Predictions of a model fitted to DFT for known or invented materials (not calculations).

Zn4RuMn5 (P4/mmm, no. 123) by ML-r²SCAN => ρ × λ (best axis) 14.4 ×10⁻¹⁶ Ω m²
SrRhZnGa (R3m, no. 160) by ML-r²SCAN => ρ × λ (best axis) 10.8 ×10⁻¹⁶ Ω m²
Al5Co8Ni2Ir5 (Cmmm, no. 65) by ML-r²SCAN => ρ × λ (best axis) 12.5 ×10⁻¹⁶ Ω m²
LaYFe2GeSi (P3m1, no. 156) by ML-r²SCAN => ρ × λ (best axis) 29.8 ×10⁻¹⁶ Ω m²
NbNi4Al3 (R-3m, no. 166) by ML-r²SCAN => ρ × λ (best axis) 13.3 ×10⁻¹⁶ Ω m²
Ba2PtCu (R3m, no. 160) by ML-r²SCAN+rVV10 => ρ × λ (best axis) 22.0 ×10⁻¹⁶ Ω m²
HgSbP (P3m1, no. 156) by ML-r²SCAN => ρ × λ (best axis) 15.2 ×10⁻¹⁶ Ω m²
Ca6Ti5Al4In3 (C2/c, no. 15) by ML-r²SCAN => ρ × λ (best axis) 40.2 ×10⁻¹⁶ Ω m²
Mg4Rh5Ge (P4/mmm, no. 123) by ML-r²SCAN => ρ × λ (best axis) 10.6 ×10⁻¹⁶ Ω m²
MgFe2CoC (P4/mmm, no. 123) by ML-r²SCAN => ρ × λ (best axis) 18.5 ×10⁻¹⁶ Ω m²
ordered Pd7P0.5Sb0.5 (P4/mmm, no. 123) by ML-r²SCAN => ρ × λ (best axis) 12.0 ×10⁻¹⁶ Ω m²
Ti3PdCu2Al3 (P-62m, no. 189) by ML-r²SCAN => ρ × λ (best axis) 15.2 ×10⁻¹⁶ Ω m²
Ni2IrZn8 (Immm) by ML-r²SCAN => ρ × λ (best axis) 9.4 ×10⁻¹⁶ Ω m²
Sr4Y8Sn3Pt (Cc) by ML-r²SCAN => ρ × λ (best axis) 56.4 ×10⁻¹⁶ Ω m²
CaHo2Fe2Co3Ge6 (P1, no. 1) by ML-r²SCAN => ρ × λ (best axis) 27.8 ×10⁻¹⁶ Ω m²
YRh8Al4 (I4/mmm, no. 139) by ML-r²SCAN => ρ × λ (best axis) 14.1 ×10⁻¹⁶ Ω m²
Pb2Hf4N3 (P-3m1, no. 164) by ML-r²SCAN => ρ × λ (best axis) 12.0 ×10⁻¹⁶ Ω m²
CaLa2Ir (R3m, no. 160) by ML-r²SCAN => ρ × λ (best axis) 25.1 ×10⁻¹⁶ Ω m²
Ba5IrAu (C2/c, no. 15) by ML-r²SCAN => ρ × λ (best axis) 49.1 ×10⁻¹⁶ Ω m²
LaMgB (Cmcm, no. 63) by ML-r²SCAN => ρ × λ (best axis) 10.4 ×10⁻¹⁶ Ω m²
LaPdAl (P4/nmm, no. 129) by ML-r²SCAN => ρ × λ (best axis) 12.5 ×10⁻¹⁶ Ω m²
CaMn14Zn (P-6m2) by ML-r²SCAN => ρ × λ (best axis) 20.2 ×10⁻¹⁶ Ω m²
SnVS3 (P63/mmc, no. 194) by ML-r²SCAN => ρ × λ (best axis) 29.6 ×10⁻¹⁶ Ω m²
ZnGaF6 (R-3, no. 148) by ML-r²SCAN => ρ × λ (best axis) 32.9 ×10⁻¹⁶ Ω m²
Sc6Ni5Pt (Cmmm) by ML-r²SCAN => ρ × λ (best axis) 8.1 ×10⁻¹⁶ Ω m²
NiPdSb6 (C2/m) by ML-r²SCAN => ρ × λ (best axis) 17.5 ×10⁻¹⁶ Ω m²
CaMn2Co5 (P63/mmc, no. 194) by ML-r²SCAN => ρ × λ (best axis) 14.3 ×10⁻¹⁶ Ω m²
La2AgAu6Sn (C2/m, no. 12) by ML-r²SCAN => ρ × λ (best axis) 16.6 ×10⁻¹⁶ Ω m²
BaRhGaSn (Amm2, no. 38) by ML-r²SCAN => ρ × λ (best axis) 15.4 ×10⁻¹⁶ Ω m²
HfTi4Ga3 (P4/mmm, no. 123) by ML-r²SCAN => ρ × λ (best axis) 15.8 ×10⁻¹⁶ Ω m²
SrIr2Ga2 (P4/nmm, no. 129) by ML-r²SCAN => ρ × λ (best axis) 15.7 ×10⁻¹⁶ Ω m²
La4ZnBeS (Cmcm, no. 63) by ML-r²SCAN => ρ × λ (best axis) 23.8 ×10⁻¹⁶ Ω m²